Within ML-r²SCAN+rVV10 with HSE06 band edges, Na(110) on top of YAlO₃(010) is found to have an electron barrier of 3.02 eV.
Within ML-r²SCAN+rVV10 with HSE06 band edges, Pb(111) on top of SrHfO₃(001) is found to have an electron barrier of 2.07 eV.